Estimated by a model fitted to DFT

## tetragonal Mo₅Si₃ (101) on a monoclinic InTaO₄ (010) substrate
ML-estimated r²SCAN+rVV10 results
remark: this method failed a lab check: work of separation
work of separation: 2.3 J/m²

## orthorhombic ScAlN₂ (010) [wurtzite (10-10)] on an orthorhombic K₂PtS₂ (001) substrate
ML-estimated r²SCAN+rVV10 results
work of separation: 0.6 J/m²

## tetragonal CuAlS₂ (101) on a monoclinic In₂Ge₂O₇ (010) substrate
ML-estimated r²SCAN+rVV10 results
work of separation: 0.9 J/m²

## P6/mmm YGa2(11-20) on F-43m ZnTe(111)B
ML-estimated r²SCAN+rVV10 results
remark: this method failed a lab check: work of separation
work of separation: 1.1 J/m²

## delafossite PtCoO₂ (0001) on a tetragonal Ta₂Se (001) substrate
ML-estimated r²SCAN+rVV10 results
work of separation: 2.6 J/m²

## orthorhombic perovskite NdRhO₃ (100) on a B3 AlSb (110) substrate
ML-estimated r²SCAN+rVV10 results
work of separation: 2 J/m²

## cubic Ir (111) on a cubic PtSn₂ (111) substrate
ML-estimated r²SCAN+rVV10 results
work of separation: 2.7 J/m²

## P42/mnm Ti2N(110) on Fm-3m Fe3Al(100)
ML-estimated r²SCAN+rVV10 results
work of separation: 4.5 J/m²